yttrium ruthenate pyrochlore was studied in ML-r2SCAN meta-GGA, where its spin polarisation at the Fermi level equals -87 %.
tetragonal Zr₄AlSnC₂ in P4mm, No. 99 was studied in ML-r2SCAN meta-GGA, where its minimum plasma frequency equals 2.21 eV.
Within ML-r2SCAN meta-GGA, tetragonal SrMn₂As₂ in I4/mmm, No. 139 is found to have a phonon contribution to the Helmholtz free energy (T = 298 K) of -34 meV atom⁻¹.
Within ML-r2SCAN meta-GGA, Mn3GaAl12 in P4/mmm is found to have an abs. cross section per particle volume (small sphere in water, 700–1350 nm) of 3.36 μm²/μm³.
orthorhombic Cu₂SrO₃ in Pmmn, No. 59 was studied in ML-r²SCAN shifted to the HSE06 gap, where its static refractive index n(0) equals 2.28.
tetragonal C₁₂H₁₂GaBrCdN₈ in P4/n, No. 85 was studied in ML-r²SCAN+rVV10 shifted to the HSE06 gap, where its ordinary refractive index at 589 nm equals 1.77.
tetragonal Ra₄NiBi₂ in I4/mcm, No. 140 was studied in ML-r2SCAN meta-GGA, where its phonon contribution to the Helmholtz free energy (T = 100 K) equals -4.0 meV atom⁻¹.
Within ML-r2SCAN meta-GGA, monoclinic ZnCdGa₂N₂O₂ in C2, No. 5 is found to have a conduction-band polaron binding energy of 33 meV.